A fitted model's guesses for possibly hypothetical materials (not simulated directly).

ZnAl<sub>2</sub>GeP<sub>4</sub> (I-4, #82), (102) facet / ML-r2SCAN / surface energy: 1.00 J/m²
SrCuCrS3 (Cmcm), (110) surface / ML-r2SCAN / surface energy: 0.69 J/m²
Mg<sub>3</sub>Al<sub>4</sub>O<sub>9</sub> (C2/m, #12), (100) facet / ML-r2SCAN / surface energy: 0.86 J/m²
PtInAl (Pnma, #62), (111) facet / ML-r2SCAN / surface energy: 1.07 J/m²
MnRuBi3 (Cmmm), (010) surface / ML-r2SCAN / surface energy: 0.12 J/m²
Cs<sub>3</sub>Sb<sub>2</sub>Cl<sub>9</sub> (P-3m1, #164), (0001) facet / ML-r²SCAN+rVV10 / surface energy: 0.16 J/m²
FeInTeO<sub>6</sub> (P-31c, #163), (10-10) facet / ML-r²SCAN+U / surface energy: 1.33 J/m²
Zr3NbAl8 (R3m), (11-20) surface / ML-r2SCAN / surface energy: 1.72 J/m²
Mn6TlSb (Pm-3), (321) surface / ML-r2SCAN / surface energy: 1.04 J/m²
Ir<sub>5</sub>Cd<sub>5</sub>Sb (I4mm, #107), (001) facet / ML-r²SCAN+rVV10 / surface energy: 0.84 J/m²
Rb<sub>2</sub>Mg<sub>3</sub>Te<sub>4</sub> (Ibam, #72), (170) facet / ML-r²SCAN+rVV10 / surface energy: 0.36 J/m²
In2TeS2 (I41md), (101) surface / ML-r2SCAN / surface energy: 0.44 J/m²